AgSbO3/Ca0.5Pb0.5Sn0.5Ti0.5O3 heterojunction on Ca0.5Pb0.5Sn0.5Ti0.5O3(001) | an ML model of a dielectric-dependent hybrid+SOC (remark: this method failed a lab check) | E_v(AgSbO3) - E_v(Ca0.5Pb0.5Sn0.5Ti0.5O3): -0.5 eV
NaTaO3/Ba0.5Pb0.5HfO3 heterojunction on BaTiO3(001) | an ML model of a dielectric-dependent hybrid+SOC (remark: this method failed a lab check) | E_v(NaTaO3) - E_v(Ba0.5Pb0.5HfO3): -0.6 eV
β-Al1.5In0.5O3/β-Al1.25In0.25Ga0.5O3 heterojunction on β-Al1.25In0.25Ga0.5O3(001) | an ML model of a dielectric-dependent hybrid+SOC (remark: this method failed a lab check) | E_v(β-Al1.5In0.5O3) - E_v(β-Al1.25In0.25Ga0.5O3): 0.0 eV
BiIn0.75Lu0.25O3/SrSnO3 heterojunction on K0.5Na0.5TaO3(001) | an ML model of a dielectric-dependent hybrid+SOC (remark: this method failed a lab check) | E_v(BiIn0.75Lu0.25O3) - E_v(SrSnO3): 1.7 eV
KTa0.5Nb0.5O3/SrSnO3 heterojunction on PrScO3(001) | an ML model of a dielectric-dependent hybrid+SOC (remark: this method failed a lab check) | E_v(KTa0.5Nb0.5O3) - E_v(SrSnO3): 0.6 eV
β-Al0.75In0.25GaO3/β-AlGaO3 heterojunction on β-AlIn0.25Ga0.75O3(010) | an ML model of a dielectric-dependent hybrid+SOC (remark: this method failed a lab check) | E_v(β-Al0.75In0.25GaO3) - E_v(β-AlGaO3): 0.0 eV
β-Y0.5In1.5O3/β-Al1.5Ga0.5O3 heterojunction on β-AlGaO3(001) | an ML model of a dielectric-dependent hybrid+SOC (remark: this method failed a lab check) | E_v(β-Y0.5In1.5O3) - E_v(β-Al1.5Ga0.5O3): 0.9 eV
SrHf0.25Ge0.75O3/KSbO3 on AgNbO3(001) | an ML model of a dielectric-dependent hybrid+SOC (remark: this method failed a lab check) | E_v(SrHf0.25Ge0.75O3) - E_v(KSbO3): 0.5 eV
β-Al0.75In0.25GaO3/β-AlGaO3 heterojunction on β-AlIn0.25Ga0.75O3(−201) | an ML model of a dielectric-dependent hybrid+SOC (remark: this method failed a lab check) | E_v(β-Al0.75In0.25GaO3) - E_v(β-AlGaO3): 0.3 eV
NaTa0.25Nb0.75O3/Ba0.5Sr0.5TiO3 heterojunction on Ba0.5Pb0.5HfO3(001) | an ML model of a dielectric-dependent hybrid+SOC (remark: this method failed a lab check) | E_v(NaTa0.25Nb0.75O3) - E_v(Ba0.5Sr0.5TiO3): 0.0 eV
SrSnO3/Y0.5Bi0.5Sc0.75Lu0.25O3 heterojunction on BaSnO3(001) | an ML model of a dielectric-dependent hybrid+SOC (remark: this method failed a lab check) | E_v(SrSnO3) - E_v(Y0.5Bi0.5Sc0.75Lu0.25O3): -1.4 eV
β-Al0.25In0.5Ga1.25O3/β-Al0.75In0.5Ga0.75O3 heterojunction on β-In0.25Ga1.75O3(001) | an ML model of a dielectric-dependent hybrid+SOC (remark: this method failed a lab check) | E_v(β-Al0.25In0.5Ga1.25O3) - E_v(β-Al0.75In0.5Ga0.75O3): 0.1 eV
KNbO3/K0.5Na0.5Ta0.75Nb0.25O3 heterojunction on SrTiO3(001) | an ML model of a dielectric-dependent hybrid+SOC (remark: this method failed a lab check) | E_v(KNbO3) - E_v(K0.5Na0.5Ta0.75Nb0.25O3): 0.1 eV
KTa0.5Sb0.5O3/KNbO3 heterojunction on AgNbO3(001) | an ML model of a dielectric-dependent hybrid+SOC (remark: this method failed a lab check) | E_v(KTa0.5Sb0.5O3) - E_v(KNbO3): -0.5 eV
KNbO3/NaTaO3 heterojunction on SrZrO3(001) | an ML model of a dielectric-dependent hybrid+SOC (remark: this method failed a lab check) | E_v(KNbO3) - E_v(NaTaO3): 0.3 eV
β-In0.5Ga1.5O3/β-Al0.25In0.25Ga1.5O3 heterojunction on β-Al0.75In0.5Ga0.75O3(001) | an ML model of a dielectric-dependent hybrid+SOC (remark: this method failed a lab check) | E_v(β-In0.5Ga1.5O3) - E_v(β-Al0.25In0.25Ga1.5O3): 0.0 eV
SrSnO3/LaScO3 heterojunction on CaSnO3(001) | an ML model of a dielectric-dependent hybrid+SOC (remark: this method failed a lab check) | E_v(SrSnO3) - E_v(LaScO3): -0.8 eV
KNbO3/PbZr0.25Ti0.75O3 heterojunction on KTaO3(001) | an ML model of a dielectric-dependent hybrid+SOC (remark: this method failed a lab check) | E_v(KNbO3) - E_v(PbZr0.25Ti0.75O3): -0.9 eV
Sr0.5Pb0.5SnO3/Ba0.5Pb0.5Hf0.5Ti0.5O3 heterojunction on Y0.5Bi0.5ScO3(001) | an ML model of a dielectric-dependent hybrid+SOC (remark: this method failed a lab check) | E_v(Sr0.5Pb0.5SnO3) - E_v(Ba0.5Pb0.5Hf0.5Ti0.5O3): -0.1 eV
LaAl0.5Sc0.5O3/YScO3 heterojunction on PbTiO3(001) | an ML model of a dielectric-dependent hybrid+SOC (remark: this method failed a lab check) | E_v(LaAl0.5Sc0.5O3) - E_v(YScO3): -0.1 eV
β-Al0.75Ga1.25O3/β-Al1.25In0.25Ga0.5O3 on β-AlIn0.25Ga0.75O3(010) | an ML model of a dielectric-dependent hybrid+SOC (remark: this method failed a lab check) | E_v(β-Al0.75Ga1.25O3) - E_v(β-Al1.25In0.25Ga0.5O3): 0.2 eV
LaAl0.5Lu0.5O3/BaZr0.75Sn0.25O3 on SrHfO3(001) | an ML model of a dielectric-dependent hybrid+SOC (remark: this method failed a lab check) | E_v(LaAl0.5Lu0.5O3) - E_v(BaZr0.75Sn0.25O3): 0.7 eV
CaHf0.5Ti0.5O3/CaZrO3 on SrTiO3(001) | an ML model of a dielectric-dependent hybrid+SOC (remark: this method failed a lab check) | E_v(CaHf0.5Ti0.5O3) - E_v(CaZrO3): 0.2 eV
KNbO3/La0.5Bi0.5Al0.25Sc0.75O3 heterojunction on SrTiO3(001) | an ML model of a dielectric-dependent hybrid+SOC (remark: this method failed a lab check) | E_v(KNbO3) - E_v(La0.5Bi0.5Al0.25Sc0.75O3): -1.0 eV